# Neural-network predictions for possibly hypothetical materials (not simulated directly)

According to ML-r2SCAN, Mn2CoH6 (Fm-3m) has a Poisson's ratio σ of 0.26.
According to ML-r2SCAN, Ca15SiNi8 (I4mm) has a Poisson's ratio σ of 0.29.